Within ML-HSE06 hybrid DFT, Mn$_{3}$VAs$_{2}$P$_{6}$O$_{24}$ in No. 146 is found to have an estimated electronic band gap of 1.75 eV.
Ag$_{2}$CuGeO$_{4}$ in No. 15 was studied in ML-HSE06 hybrid DFT, where its estimated electronic band gap equals 2.02 eV.
CdZnInOF5 in Pc was studied in ML-HSE06 hybrid DFT, where its estimated electronic band gap equals 3.40 eV.
Al$_{24}$Zn$_{3}$O$_{40}$ in No. 8 was studied in ML-HSE06 hybrid DFT, where its estimated electronic band gap equals 1.77 eV.